Machine-learning estimates, not calculations

Compound & Method & Remark & Result \\
\hline
Ta(110) deposited on MgWO$_{4}$(010) & ML-r²SCAN+rVV10 & this method failed a lab check: a work of adhesion's change between two substrates & interfacial cleavage energy 1.7 J/m^2 \\
P-6m2 NbN(10-11) on Fm-3m PbTe(110) & ML-r²SCAN+rVV10 & this method failed a lab check: work of separation & work of separation (WoS) 1.8 J/m^2 \\
Na(110) on top of PbI$_{2}$(0001) [4H polytype] & ML-r²SCAN+rVV10 & this method failed a lab check: work of separation & work of separation (WoS) 0.2 J/m^2 \\
TaB(010) on top of Pb$_{2}$ZrTiO$_{6}$(100) [perovskite (110)] & ML-r²SCAN+rVV10 & this method failed a lab check: work of separation & work of separation (WoS) 3.1 J/m^2 \\
Im-3m Mo(100) on P63/m Ti3Se4(10-10) & ML-r²SCAN+rVV10 & - & work of separation (WoS) 2.4 J/m^2 \\
Ni$_{2}$Si(001) on top of Ta$_{3}$N$_{5}$(001) & ML-r²SCAN+rVV10 & this method failed a lab check: work of separation & work of separation (WoS) 2.6 J/m^2 \\
PbI$_{2}$(0001) on top of SrF$_{2}$(111) & ML-r²SCAN+rVV10 & - & work of separation (WoS) 0.2 J/m^2 \\
Pa-3 PdAs2(111) on P3121 AlPO4(0001) & ML-r²SCAN+rVV10 & this method failed a lab check: work of separation & work of separation (WoS) 1.1 J/m^2 \\
Ti(0001) on top of Ir$_{2}$Si(001) & ML-r²SCAN+rVV10 & - & work of separation (WoS) 5.7 J/m^2 \\
DyH$_{2}$(110) on top of Nb$_{3}$Te$_{4}$(10$\bar{1}$0) & ML-r²SCAN+rVV10 & - & work of separation (WoS) 1.5 J/m^2 \\
Ca(111) on top of K$_{2}$SnCl$_{6}$(110) & ML-r²SCAN+rVV10 & this method failed a lab check: work of separation & work of separation (WoS) 2.2 J/m^2 \\
Y$_{2}$C(10$\bar{1}$4) on top of Cu(100) & ML-r²SCAN+rVV10 & - & work of separation (WoS) 2.4 J/m^2 \\
Ba$_{3}$In$_{2}$O$_{6}$(001) on top of CdSnAs$_{2}$(100) & ML-r²SCAN+rVV10 & - & work of separation (WoS) 0.7 J/m^2 \\
NaCl(110) on top of RbIO$_{3}$(11$\bar{2}$0) & ML-r²SCAN+rVV10 & - & work of separation (WoS) 0.4 J/m^2 \\
Fm-3m TaC(100) on R-3m CaCN2(01-12) & ML-r²SCAN+rVV10 & this method failed a lab check: work of separation & work of separation (WoS) 0.9 J/m^2 \\
RbI(110) on top of HfO$_{2}$(011) [Pbca] & ML-r²SCAN+rVV10 & - & work of separation (WoS) 0.7 J/m^2 \\